Within ML-r²SCAN, a-SiO<sub>2</sub>/a-HfO<sub>2</sub> (oxide layer: 50% La + 50% Tc) (remark: a learned potential made the glass; this method failed a lab check; the HfO2 is largely crystalline) is found to have a V<sub>th</sub> shift of -0.47 V.
a-Ga<sub>0.2</sub>Sb<sub>0.15</sub>Te<sub>0.65</sub> was studied in ML-HSE (remark: a learned potential made the glass), where its predicted band gap (tail states excluded) equals 1.4 eV.
Within ML-r2SCAN+rVV10, amorphous Sb30Ge11Sn59 (remark: a learned potential made the glass) is found to have a mass per unit volume of 6.2 g/cc.
NiAl(110) on YVO4(100) (zircon structure) was studied in ML-r2SCAN+rVV10 with HSE06 band edges, where its n-type barrier height equals 0.3 eV.